Surrogate-model predictions

With estimated hybrid DFT (HSE06), we obtain for Sc-site Sn adjacent to O-site Te (SnSc–TeO) in cubic Sc2O3 a binding energy of the complex (neutral pair from neutral constituents, positive = bound) of 0.68 eV.
Calculations on Mo-site Al adjacent to S-site Br (AlMo–BrS) in molybdenite (MoS2) (space group P63/mmc) with ML-estimated hybrid DFT (HSE06) (remark: shallow levels aren't counted) yield a double acceptor level (-/2-) above Ev of 0.63 eV.
Calculations on Al-site Ge adjacent to Al-site Sn (GeAl–SnAl) in alpha-Al2O3 (space group R-3c) with ML-hybrid DFT (HSE06) (remark: shallow levels aren't counted) yield a transition level (2+/0) below Ec of 3.12 eV.
With estimated hybrid DFT (HSE06), we obtain for C-site Zn adjacent to a Si interstitial (Zn_C–Si_i) in 4H-SiC a binding energy of the complex (Zn_C× + Si_i•• → (Zn_C–Si_i)••, positive = bound) of 2.73 eV.
With ML-DFT (r2SCAN), we obtain for diffusion of interstitial Ar in bixbyite Y2O3 (space group Ia-3) (net charge 0) a migration barrier of 1.01 eV.
With estimated hybrid DFT (HSE06), we obtain for Si-site Ba adjacent to Si-site Zn (BaSi–ZnSi) in zircon (ZrSiO4) a binding energy of the complex (Ba_Si× + Zn_Si× → (Ba_Si–Zn_Si)×, positive = bound) of 1.33 eV.
Calculations on diffusion of interstitial Te in wurtzite ZnO (space group P63mc) (doubly positive) with ML-predicted hybrid DFT (HSE06) yield a migration barrier of 0.86 eV.
With ML-estimated hybrid DFT (HSE06), we obtain for Mg-site Re adjacent to the Mg vacancy (ReMg–VMg) in MgO (space group Fm-3m) (remark: shallow levels aren't counted) a double acceptor level (-/2-) below Ec of 0.84 eV.